formula	space group	theory	hole mass [m_e]
Tm2Pu2TaVO12	P3	ML-r2SCAN	10.5